Calculated results with some random noise added

zinc-blende GaP, S atom at an interstitial site in the 0 charge state by approximate HSE06 → diffusion barrier (in all three dimensions) 0.42 eV
SiC, Mn interstitial in the +1 charge state, 3C by approximate HSE06 (remark: At the highest saddle the closed shell isn't the lowest electronic state; If the spin changes on the way, to 4 unpaired electrons, the barrier in r2SCAN could be as low as 2.45 eV; If the spin changes on the way, to 4 unpaired electrons, the barrier in HSE06 could be as low as 2.24 eV; If the spin changes on the way, to 2 unpaired electrons, the barrier in r2SCAN in the smaller cell could be as low as 3.25 eV) → activation energy for migration (in all three dimensions) 3.85 eV